Estimated by a model fitted to DFT

crystal & space group & case & method & remark & transition level below conduction band (-3/-5) [eV] \\
\hline
HfO2 & Pca21 & P in place of one Hf atom paired with an O_i interstitial & surrogate HSE06 & shallow levels aren't counted & 0.65 \\